Estimates for ideal, clean interfaces

Task: estimate the estimated r²SCAN+rVV10 result for P4/mmm TiAl(110) on Fm-3m LiF(100) (remark: this method failed a lab check: work of separation).
Answer: work per unit area to separate the interface into two free surfaces 0.63 J m⁻²

Task: estimate the estimated r²SCAN+rVV10 result for the face-centered cubic Pb (100)/orthorhombic Sr3GeO (100) interface (remark: this method failed a lab check: work of separation).
Answer: work per unit area to separate the interface into two free surfaces 0.95 J m⁻²

Q: What does estimated r²SCAN+rVV10 give for the cubic LuRh2 (111)/cubic Cu3Au (100) interface?
A: The work per unit area to separate the interface into two free surfaces is 3.75 J m⁻².

Q: What does estimated r²SCAN+rVV10 give for the cubic ThN (111)/cubic YB6 (111) interface?
A: The work per unit area to separate the interface into two free surfaces is 2.99 J m⁻².